Surrogate-model predictions

With ML-estimated r2SCAN+rVV10, we obtain for the rhombohedral BaNiF6 (10-10)/tetragonal CaZnF4 (112) interface a separation work of 0.62 J/m2.